ML-r²SCAN+rVV10 gives Hg2SnSe4 [I-4] (at 300 K) an isotopically pure lattice thermal conductivity of 1.0 W/(m K).

ML-r²SCAN+rVV10 predicts that Ca5TeS4 [R-3m] (at 300 K) has an isotopically pure lattice thermal conductivity of 7 W/(m K).

ML-r²SCAN+U gives the zinc nickel palladium oxide ZnNiPdO<sub>4</sub> [#74] (at 300 K) an isotopically pure lattice thermal conductivity of 30 W/(m K).

ML-r²SCAN+U predicts that Mg<sub>3</sub>SiNi<sub>9</sub>O<sub>14</sub> [#11] (at 300 K) has an isotopically pure lattice thermal conductivity of 14 W/(m K).

ML-r²SCAN+rVV10 predicts that Mg<sub>4</sub>NbZn<sub>2</sub>Cu<sub>3</sub>Se<sub>10</sub> [#215] (at 300 K) has an isotopically pure lattice thermal conductivity of 5 W/(m K).

ML-r²SCAN gives Ga<sub>3</sub>P<sub>4</sub>H<sub>12</sub>C<sub>21</sub>O<sub>4</sub> [#62] a mean lattice thermal conductivity with one isotope of each element at 300 K by the Boltzmann equation in r2SCAN of 5 W/(m K).

ML-r²SCAN gives Ba<sub>2</sub>Ca(BO<sub>3</sub>)<sub>2</sub> [#166] (at 300 K) an isotopically pure lattice thermal conductivity of 1.9 W/(m K).

ML-r²SCAN gives Ca<sub>8</sub>TeSe<sub>6</sub>S [#2] (at 300 K) an isotopically pure lattice thermal conductivity of 7 W/(m K).

ML-r²SCAN+rVV10 gives Nd<sub>3</sub>AsTe<sub>3</sub> [#214] (at 300 K) an isotopically pure lattice thermal conductivity of 2.2 W/(m K).

ML-r²SCAN predicts that Fr<sub>2</sub>Rb<sub>2</sub>BaSrSi<sub>2</sub> [#41] (temperature: 300) has a mean lattice thermal conductivity with one isotope of each element at 300 K by the Boltzmann equation in r2SCAN of 0.4 W/(m K).

ML-r²SCAN+rVV10 predicts that the lithium iron telluride LiFeTe<sub>2</sub> [#7] (at 300 K) has an isotopically pure lattice thermal conductivity of 2.9 W/(m K).

ML-r²SCAN gives the yttrium rhodium neodymium oxide YRhNd<sub>2</sub>O<sub>6</sub> [#15] a mean lattice thermal conductivity with one isotope of each element at 300 K by the Boltzmann equation in r2SCAN of 4 W/(m K).

ML-r²SCAN gives the mercury zinc beryllium telluride Hg<sub>2</sub>ZnBeTe<sub>4</sub> [#121] a mean lattice thermal conductivity with one isotope of each element at 300 K by the Boltzmann equation in r2SCAN of 1.5 W/(m K).

ML-r²SCAN gives the strontium nickel tin oxide SrNi<sub>3</sub>Sn<sub>4</sub>O<sub>12</sub> [#204] (at 300 K) an isotopically pure lattice thermal conductivity of 10 W/(m K).

ML-r²SCAN+rVV10 predicts that NaTcCl5 [C2/c] has a mean lattice thermal conductivity with one isotope of each element at 300 K by the Boltzmann equation in r2SCAN of 0.8 W/(m K).

ML-r²SCAN predicts that Cu4ZrSe4 [I-42m] has a mean lattice thermal conductivity with one isotope of each element at 300 K by the Boltzmann equation in r2SCAN of 2.2 W/(m K).

ML-r²SCAN+rVV10 gives the calcium aluminum phosphide Ca<sub>3</sub>AlP<sub>3</sub> [#1] a mean lattice thermal conductivity with one isotope of each element at 300 K by the Boltzmann equation in r2SCAN of 2.7 W/(m K).

ML-r²SCAN predicts that LaSmYMgO<sub>5</sub>Cl [#14] has a mean lattice thermal conductivity with one isotope of each element at 300 K by the Boltzmann equation in r2SCAN of 2.3 W/(m K).

ML-r²SCAN+rVV10 predicts that AsS2 [C2] (at 300 K) has an isotopically pure lattice thermal conductivity of 1.4 W/(m K).

ML-r²SCAN gives Ca<sub>2</sub>ZnAsN [#11] (at 300 K) an isotopically pure lattice thermal conductivity of 4 W/(m K).

ML-r²SCAN+U gives BaFe<sub>3</sub>TeOs<sub>2</sub>O<sub>12</sub> [#2] (at 300 K) an isotopically pure lattice thermal conductivity of 4 W/(m K).

ML-r²SCAN gives Al<sub>2</sub>Ge<sub>2</sub>O<sub>7</sub> [#15] (at 300 K) an isotopically pure lattice thermal conductivity of 12 W/(m K).

ML-r²SCAN predicts that C<sub>6</sub>H<sub>8</sub>N<sub>4</sub>O<sub>2</sub> [#14] has a mean lattice thermal conductivity with one isotope of each element at 300 K by the Boltzmann equation in r2SCAN of 2.4 W/(m K).

ML-r²SCAN predicts that HfMgZr<sub>2</sub>TiN<sub>6</sub> [#2] (at 300 K) has an isotopically pure lattice thermal conductivity of 6 W/(m K).

ML-r²SCAN+U+rVV10 predicts that Hf4V4Bi3I21 [Cc] (at 300 K) has an isotopically pure lattice thermal conductivity of 0.5 W/(m K).

ML-r²SCAN predicts that Ag<sub>2</sub>As<sub>4</sub>O<sub>11</sub> [#167] has a mean lattice thermal conductivity with one isotope of each element at 300 K by the Boltzmann equation in r2SCAN of 2.2 W/(m K).

ML-r²SCAN+rVV10 gives the thallium scandium protactinium selenide Tl<sub>2</sub>Sc<sub>2</sub>PaSe<sub>6</sub> [#12] (temperature: 300) a mean lattice thermal conductivity with one isotope of each element at 300 K by the Boltzmann equation in r2SCAN of 1.2 W/(m K).

ML-r²SCAN+rVV10 gives the copper indium aluminum sulfide Cu<sub>2</sub>InAlS<sub>4</sub> [#82] a mean lattice thermal conductivity with one isotope of each element at 300 K by the Boltzmann equation in r2SCAN of 6 W/(m K).

ML-r²SCAN gives Ba<sub>3</sub>AlO<sub>3</sub>NH<sub>2</sub> [#42] (temperature: 300) a mean lattice thermal conductivity with one isotope of each element at 300 K by the Boltzmann equation in r2SCAN of 1.8 W/(m K).

ML-r²SCAN+U+rVV10 predicts that InOCl [#59] (at 300 K) has an isotopically pure lattice thermal conductivity of 8 W/(m K).

ML-r²SCAN+U gives Mg(VO)<sub>2</sub>(SeO<sub>4</sub>)<sub>2</sub> [#14] (at 300 K) an isotopically pure lattice thermal conductivity of 3 W/(m K).

ML-r²SCAN predicts that the chromium iron phosphide CrFeP [#62] (temperature: 300) has a mean lattice thermal conductivity with one isotope of each element at 300 K by the Boltzmann equation in r2SCAN of 26 W/(m K).